Crystal & Theory & Remark & Predicted gap without tail states [eV] \\
\hline
amorphous SiSbSe (atomic ratio Si:Sb:Se = 13:10:77) & ML-HSE06 & a learned potential made the glass & 2.11 \\
amorphous GeSiSbSe (atomic ratio Ge:Si:Sb:Se = 7:6:6:81) & ML-r2SCAN+D3 & a learned potential made the glass & 1.61 \\